monoclinic K<sub>3</sub>Pr<sub>3</sub>P<sub>4</sub>S<sub>16</sub> (C2/c) was studied in ML-r2SCAN+rVV10, where its electron band mass equals 3.0 m_e.
Within ML-r2SCAN, the cubic Sc-Ti-Ni compound ScTiNi<sub>4</sub>(311) surface (F-43m) is found to have a vacuum work function of 4.02 eV.